Rough figures, taken from calculations and perturbed at random

Calculations on a C$_{\mathrm{O}}$-Ca$_{\mathrm{Hf}}$ pair in monoclinic hafnium dioxide with approximate HSE06 hybrid DFT yield a binding energy E$_b$ (positive means attraction) for C$_{\mathrm{O}}$[4+] + Ca$_{\mathrm{Hf}}$[2−] → (C$_{\mathrm{O}}$–Ca$_{\mathrm{Hf}}$)[2+] of 2.83 eV.
With approximate HSE06 hybrid DFT, we obtain for an O$_{\mathrm{As}}$-Si$_{\mathrm{Al}}$ pair in B3 aluminium arsenide a binding energy E$_b$ (positive means attraction) for neutral defects of 2.3 eV.
With approximate HSE06 hybrid DFT, we obtain for a Si$_{\mathrm{Ge}}$-Si$_{\mathrm{Ge}}$ pair in rutile germanium oxide a binding energy E$_b$ (positive means attraction) for Si$_{\mathrm{Ge}}$[0] + Si$_{\mathrm{Ge}}$[0] → (Si$_{\mathrm{Ge}}$–Si$_{\mathrm{Ge}}$)[0] of -0.12 eV.
With approximate HSE06 hybrid DFT, we obtain for a Si$_{\mathrm{Zr}}$-V$_{\mathrm{O}}$ pair in monoclinic zirconium oxide a binding energy E$_b$ (positive means attraction) for Si$_{\mathrm{Zr}}$[0] + V$_{\mathrm{O}}$[2+] → (Si$_{\mathrm{Zr}}$–V$_{\mathrm{O}}$)[2+] of 0.9 eV.
With approximate HSE06 hybrid DFT, we obtain for an As$_{\mathrm{N}}$-Be$_{\mathrm{i}}$ pair in α-gallium mononitride (remark: the host may rearrange around As_N–Be_i(0)) a binding energy E$_b$ (positive means attraction) for As$_{\mathrm{N}}$[0] + Be$_{\mathrm{i}}$[2+] + 2 e⁻ → (As$_{\mathrm{N}}$–Be$_{\mathrm{i}}$)[0] of 0.28 eV.
Calculations on As on Ge's site next to As on Ge's site in diamond-cubic Ge (space group Fd-3m) with approximate HSE06 hybrid DFT yield a binding energy E$_b$ (positive means attraction) for As$_{\mathrm{Ge}}$[+] + As$_{\mathrm{Ge}}$[+] + e⁻ → (As$_{\mathrm{Ge}}$–As$_{\mathrm{Ge}}$)[+] of -0.04 eV.
Calculations on C on Si's site next to N on C's site in 4H-SiC (space group P63mc) with approximate HSE06 hybrid DFT yield a binding energy E$_b$ (positive means attraction) for C$_{\mathrm{Si}}$[0] + N$_{\mathrm{C}}$[+] + e⁻ → (C$_{\mathrm{Si}}$–N$_{\mathrm{C}}$)[0] of 1.35 eV.
Calculations on Na on Zn's site next to interstitial H in zinc-blende ZnS (space group F-43m) with approximate HSE06 hybrid DFT yield a binding energy E$_b$ (positive means attraction) for Na$_{\mathrm{Zn}}$[−] + H$_{\mathrm{i}}$[+] → (Na$_{\mathrm{Zn}}$–H$_{\mathrm{i}}$)[0] of 1.25 eV.
Calculations on C on O's site next to F on O's site in HfZrO4 (space group Pc) (an ordered alloy) with approximate HSE06 hybrid DFT (remark: the host may rearrange around C_O–F_O(+7); C_O–F_O(+7) may not be converged; the host may rearrange around C_O(+6); C_O(+6) may not be converged) yield a binding energy E$_b$ (positive means attraction) for C$_{\mathrm{O}}$[6+] + F$_{\mathrm{O}}$[+] → (C$_{\mathrm{O}}$–F$_{\mathrm{O}}$)[7+] of -0.96 eV.
Calculations on N on Si's site next to S on Si's site in diamond cubic Si (space group Fd-3m) with approximate HSE06 hybrid DFT yield a binding energy E$_b$ (positive means attraction) for N$_{\mathrm{Si}}$[0] + S$_{\mathrm{Si}}$[+] → (N$_{\mathrm{Si}}$–S$_{\mathrm{Si}}$)[+] of 2.98 eV.
Calculations on N on O's site next to Sb on Sn's site in rutile SnO2 (space group P42/mnm) with approximate HSE06 hybrid DFT yield a binding energy E$_b$ (positive means attraction) for N$_{\mathrm{O}}$[0] + Sb$_{\mathrm{Sn}}$[+] → (N$_{\mathrm{O}}$–Sb$_{\mathrm{Sn}}$)[+] of -0.01 eV.
Calculations on a Ga$_{\mathrm{Al}}$-N$_{\mathrm{O}}$ pair in α-aluminium oxide (space group R$\bar{3}$c) with approximate HSE06 hybrid DFT yield a binding energy E$_b$ (positive means attraction) for Ga$_{\mathrm{Al}}$[0] + N$_{\mathrm{O}}$[0] → (Ga$_{\mathrm{Al}}$–N$_{\mathrm{O}}$)[0] of 0.04 eV.
With approximate HSE06 hybrid DFT, we obtain for a N$_{\mathrm{O}}$-Zr$_{\mathrm{Sc}}$ pair in cubic scandium(III) oxide a binding energy E$_b$ (positive means attraction) for N$_{\mathrm{O}}$[2+] + Zr$_{\mathrm{Sc}}$[+] → (N$_{\mathrm{O}}$–Zr$_{\mathrm{Sc}}$)[3+] of -0.74 eV.
Calculations on a S$_{\mathrm{As}}$-Zn$_{\mathrm{Ga}}$ pair in CuAu-type In$_{0.5}$Ga$_{0.5}$As (ordered alloy) with approximate HSE06 hybrid DFT yield a binding energy E$_b$ (positive means attraction) for neutral defects of 1.38 eV.
Calculations on Ga on Zn's site next to Hf on In's site in InGaZnO4 (space group P2/m) (an ordered alloy) with approximate HSE06 hybrid DFT yield a binding energy E$_b$ (positive means attraction) for Fermi level at the valence band maximum of -0.31 eV.
With approximate HSE06 hybrid DFT, we obtain for a C$_{\mathrm{O}}$-C$_{\mathrm{Si}}$ pair in α-quartz silicon(IV) oxide a binding energy E$_b$ (positive means attraction) for C$_{\mathrm{O}}$[2+] + C$_{\mathrm{Si}}$[0] → (C$_{\mathrm{O}}$–C$_{\mathrm{Si}}$)[2+] of 3.81 eV.